Properties predicted by machine learning for real and hypothetical materials.

When the (0 0 1) facet of GeOF (P2₁/c) is calculated with ML-RPBE, the N adsorption energy (RPBE) is 2.29 eV.
We ran ML-r2SCAN on the (101̄0) facet of Ca₂GaN (P6₃/mmc) and found that its ΔE_F* (r2SCAN) is -2.77 eV.
We ran ML-RPBE on the (011) surface of NiAuGa8 (C222) and found that its RPBE E_ad(CH₃) is 0.82 eV.
We ran an ML model of the study of adsorption in HSE06 (starting from r2SCAN's structures) on the (2 0 1) facet of La₂MgCu₂ (P4/mbm) and found that its CO adsorption energy (HSE06) is -1.65 eV.
When the (2 1 1) facet of Sc₁₂Cu₆In (Im3̄) is calculated with ML-RPBE, the O adsorption energy (RPBE) is -3.59 eV.
When the (1 1 4) facet of InGaBi₂ (P4̄m2) is calculated with an ML model of the study of adsorption in HSE06 (starting from r2SCAN+rVV10's structures), the hybrid-DFT (HSE06) adsorption energy for *O is 0.87 eV.
We ran ML-RPBE on the (0 1 0) facet of Al₂B₁₀P₈SeN₄ (P1̄) and found that its C adsorption energy (RPBE) is 3.73 eV.
We ran ML-RPBE on the (0 1 0) facet of TaReB (Cmcm) and found that its RPBE E_ad(OH) is -1.20 eV.